Rough figures, taken from calculations and perturbed at random

{"compound": "polar orthorhombic HfO2", "space_group": "Pca21", "system": "nearest-neighbor pair of an extra, interstitial hydrogen atom and strontium in place of one hafnium atom", "method": "approximate HSE06", "binding energy of the complex formed via Sr_Hf(-2) + H_i(+1) → Sr_Hf–H_i(-1) [eV]": 0.51}